These calculated values have been blurred a little, so none is exact

- germanium, Ga occupying one Ge site paired with a vacancy left by a missing Ge atom at nearest-neighbour distance: approximate HSE06 transition level below conduction band (-2/-3) 0.28 eV
- alpha-Al2O3, Y_Al substitution paired with an O atom at an interstitial site: approximate HSE06 (remark: Y_Al–O_i(-2) is lower with its parts further apart) transition level below conduction band (0/-2) 3.12 eV